ML-HSE06 predicts that the (11-26) surface of AlIn3Sb2As2 (space group R3m) (from the bulk band edges) has an ionization energy of 4.7 eV. ML-r²SCAN gives AlAs(110) contacted by Sn an interface energy of 0.6 J/m². ML-RPBE gives the (100) surface of HfC (space group Fm3̄m) an adsorption energy of H by RPBE of -0.4 eV. ML-r2SCAN with HSE06 band edges predicts that InGaP₂(110) contacted by Ti₃Pd₅ (remark: this method failed a lab check) has an electron barrier of 0.8 eV. ML-HSE06 predicts that a substitutional Mg impurity at the La site in La₃CuSnSe₇ (space group P6₃) (remark: further charges may be stable) has a transition level above valence band (0/-1) of 0.3 eV. ML-r²SCAN predicts that SeNi(BO₃)₂ (space group P1̄) has a mean electron mass of 5 m_e. ML-r²SCAN predicts that AlN(0001) contacted by TiRh₃ has an interface energy of 2.0 J/m². ML-PBEsol gives Ta₆N (space group R3̄) a phonon-limited resistivity at 300 K of 54 μΩ cm. ML-r2SCAN+rVV10 predicts that amorphous (SiO₂)₀.₆₉₄(Al₂O₃)₀.₁₇₆(TiO₂)₀.₁₂₉ (remark: a learned potential made the glass) has a density of 2.5 g/cm³. ML-r²SCAN gives KCoCdH₆ (space group P312) a mean electron mass of 1.2 m_e. ML-r2SCAN+rVV10 predicts that RbCuCaSe₂ (space group Cmme) has an estimated band gap of 2.2 eV. ML-r²SCAN gives amorphous (Al₂O₃)₀.₅₇₅(TeO₂)₀.₄₂₅ (remark: a learned potential made the glass) a static dielectric constant of 11. ML-r²SCAN predicts that PO₂ (space group P4₂nm) has an energy of formation of -1.9 eV/atom. ML-r2SCAN+rVV10 predicts that the (20-23) surface of MgSe (space group P63/mmc) has an ionization energy of 5.5 eV. ML-r²SCAN predicts that ordered SnTe₀.₅SeS₀.₅ (space group P1̄) has an electronic permittivity by r2SCAN of 9. ML-r2SCAN+rVV10 gives a film of hexagonal Ti(0001) on hexagonal Ta₂GaC(0001) (remark: this method failed a lab check) a work of separation of 5.3 J/m².